Estimated by a model fitted to DFT

P63/mmc Zn(0001) on Fm-3m Au(110); ML-estimated r²SCAN+rVV10; work of separation: 2.2 J/m²
Sc(0001)/TaN-terminated ε-TaN-structured TaN(11−21) stack; ML-estimated r²SCAN+rVV10 (remark: this method has passed no lab check, and failed one on pairs that react); work of separation: 3.8 J/m²
film of Mg(0001) on LaGa2(10-11); ML-estimated r²SCAN+rVV10; work of separation: 1.5 J/m²
Fm-3m Rh(100) on P42/nmc Nb4O5(101); ML-estimated r²SCAN+rVV10; work of separation: 3 J/m²
film of TiSi2(001) (Fddd) on Tm(0001); ML-estimated r²SCAN+rVV10; work of separation: 3.2 J/m²
film of Hf(10-10) on TaON(100); ML-estimated r²SCAN+rVV10 (remark: this method failed a lab check: work of separation); work of separation: 3.1 J/m²
film of PdCoO2(0001) on NiB(010); ML-estimated r²SCAN+rVV10; work of separation: 4.2 J/m²
P4/mmm NbRu(110) on P63/mmc Hf3Al3C5(0001); ML-estimated r²SCAN+rVV10; work of separation: 3.6 J/m²
Pnma BaCu2S2(100) on I41/amd TiO2(101); ML-estimated r²SCAN+rVV10; work of separation: 0.9 J/m²
film of YB2(10-11) on NiTe2(0001); ML-estimated r²SCAN+rVV10; work of separation: 1.5 J/m²
R-3m PtCoO2(01-12) on P6/mmm AlB2(10-11); ML-estimated r²SCAN+rVV10; work of separation: 2.4 J/m²
F-43m AlP(100) on Cmc21 HfGeTe4(010); ML-estimated r²SCAN+rVV10; work of separation: 0.5 J/m²
film of MnPd(110) on Ag(111); ML-estimated r²SCAN+rVV10; work of separation: 2.5 J/m²
film of MoGe2(101) on LiCl(100); ML-estimated r²SCAN+rVV10 (remark: this method failed a lab check: work of separation); work of separation: 0.6 J/m²
film of CaAg(001) on K2PtS2(011); ML-estimated r²SCAN+rVV10 (remark: this method failed a lab check: work of separation); work of separation: 0.6 J/m²
film of Rb2TeCl6(111) on ThO2(111); ML-estimated r²SCAN+rVV10; work of separation: 0.5 J/m²
Cmcm ScGe(001) on Fm-3m Th(100); ML-estimated r²SCAN+rVV10; work of separation: 2 J/m²
film of PtSn2(110) on Ru2B3(10-10); ML-estimated r²SCAN+rVV10; work of separation: 2.3 J/m²
film of Pd3Sn(111) on CsS(010); ML-estimated r²SCAN+rVV10 (remark: this method failed a lab check: work of separation); work of separation: 0.8 J/m²
film of ZnPtF6(01-12) on Ca2Ga2O5(010); ML-estimated r²SCAN+rVV10; work of separation: 1.3 J/m²
film of LaRh(010) on KTaO3(110); ML-estimated r²SCAN+rVV10 (remark: this method failed a lab check: work of separation); work of separation: 1.3 J/m²
Pm-3m Fe4N(111) on P6/mmm ThIr5(0001); ML-estimated r²SCAN+rVV10; work of separation: 5.8 J/m²
Li(110)/rutile-structured SiO2(100) stack; ML-estimated r²SCAN+rVV10 (remark: this method failed a lab check: a work of adhesion's change between two substrates); work of separation: 1.1 J/m²
film of ZrMo2(111) on Fe(110); ML-estimated r²SCAN+rVV10; work of separation: 5.2 J/m²
Al(111)/WSi2(001) stack; ML-estimated r²SCAN+rVV10 (remark: this method has passed no lab check, and failed one on pairs that react); work of separation: 2.5 J/m²
film of LiZn(110) on Ru(0001); ML-estimated r²SCAN+rVV10; work of separation: 3.6 J/m²
film of ZrTe(11-20) on FePt(001); ML-estimated r²SCAN+rVV10; work of separation: 2.8 J/m²
Pm-3m ZrRh3(110) on I4/mmm TiAl3(112); ML-estimated r²SCAN+rVV10; work of separation: 4.6 J/m²
film of BaPd(010) on MnPt(101); ML-estimated r²SCAN+rVV10; work of separation: 1.5 J/m²
film of MoP(10-10) on NdGa2(0001); ML-estimated r²SCAN+rVV10; work of separation: 3 J/m²
film of LaMg(110) on Co2FeSi(110); ML-estimated r²SCAN+rVV10; work of separation: 3 J/m²
Im-3m Na(100) on P63mc CdS(10-10); ML-estimated r²SCAN+rVV10 (remark: this method failed a lab check: work of separation); work of separation: 1 J/m²